ML-r2SCAN+rVV10 predicts that a film of Sn(100) on HfGe2(021) has a work function difference (Sn minus HfGe2) of -0.7 eV. ML-r2SCAN+rVV10 gives a film of Sn(100) on LuPd(100) a work function difference (Sn minus LuPd) of 0.1 eV.